ErPt3 on GaAs(110)
functional: ML-r²SCAN with HSE06 band edges
remark: this method failed a lab check; 4f levels left out
n-type barrier height: 0.7 eV

CaAg/GaAs(110)
functional: ML-r²SCAN with HSE06 band edges
remark: this method failed a lab check
n-type barrier height: 0.5 eV

PdBi2 on ZnO(0001)
functional: ML-r²SCAN with HSE06 band edges
remark: this method failed a lab check
n-type barrier height: -0.5 eV

La$_3$S$_4$/ZnO(000$\bar{1}$)
functional: ML-r²SCAN with HSE06 band edges
remark: this method failed a lab check
n-type barrier height: 0.1 eV

Mg3La on Ge(001)
functional: ML-r²SCAN with HSE06 band edges
remark: this method failed a lab check
n-type barrier height: 0.3 eV

Au/GaN(000$\bar{1}$)
functional: ML-r²SCAN with HSE06 band edges
remark: this method failed a lab check
n-type barrier height: 2.1 eV

TaIr on Ga2AsP(110)
functional: ML-r²SCAN with HSE06 band edges
remark: this method failed a lab check
n-type barrier height: 0.9 eV

Au$_2$Ga/O-terminated diamond(110)
functional: ML-r²SCAN with HSE06 band edges
remark: this method failed a lab check
n-type barrier height: 3.4 eV

Nb$_3$Pb/AlN(10$\bar{1}$0)
functional: ML-r²SCAN with HSE06 band edges
remark: this method failed a lab check
n-type barrier height: 2.6 eV

PdAs$_2$/Si(111)
functional: ML-r²SCAN with HSE06 band edges
remark: this method failed a lab check
n-type barrier height: 0.6 eV

VZn$_3$/6H-SiC(000$\bar{1}$)
functional: ML-r²SCAN with HSE06 band edges
remark: this method failed a lab check
n-type barrier height: 1.5 eV

Co on GaN(0001)
functional: ML-r²SCAN with HSE06 band edges
remark: this method failed a lab check
n-type barrier height: 1.5 eV

RhGa/InGaAs$_2$(001)
functional: ML-r²SCAN with HSE06 band edges
remark: this method failed a lab check
n-type barrier height: 0.0 eV

WSi$_2$/ZnO(0001)
functional: ML-r²SCAN with HSE06 band edges
remark: this method failed a lab check
n-type barrier height: -0.6 eV

Au$_3$Cu/α-Ga$_2$O$_3$(0001)
functional: ML-r²SCAN with HSE06 band edges
remark: this method failed a lab check
n-type barrier height: 2.0 eV

ZrIr3 on AlSb(110)
functional: ML-r²SCAN with HSE06 band edges
remark: this method failed a lab check
n-type barrier height: 0.9 eV

PtSn/c-BN(001)
functional: ML-r²SCAN with HSE06 band edges
remark: this method failed a lab check
n-type barrier height: 3.4 eV

Er5Si3 on Si(111), with segregated Hf
functional: ML-r²SCAN with HSE06 band edges
remark: this method failed a lab check; 4f levels left out
n-type barrier height: 0.2 eV

Au on AlN(0001)
functional: ML-r²SCAN with HSE06 band edges
remark: this method failed a lab check
n-type barrier height: 2.5 eV

LaPd$_5$/GaAs(110)
functional: ML-r²SCAN with HSE06 band edges
remark: this method failed a lab check
n-type barrier height: 0.7 eV

Ag$_3$Sn/InP(110)
functional: ML-r²SCAN with HSE06 band edges
remark: this method failed a lab check
n-type barrier height: 0.4 eV

Y$_2$C/Si(001)
functional: ML-r²SCAN with HSE06 band edges
remark: this method failed a lab check
n-type barrier height: 0.1 eV

TiGa$_3$/O-terminated diamond(001)
functional: ML-r²SCAN with HSE06 band edges
remark: this method failed a lab check
n-type barrier height: 3.0 eV

Pd2As on H-terminated diamond(111)
functional: ML-r²SCAN with HSE06 band edges
remark: this method failed a lab check
n-type barrier height: 4.8 eV